- Ga2SiO5 (space group P1): ML-r2SCAN+U electron effective mass 0.4 electron masses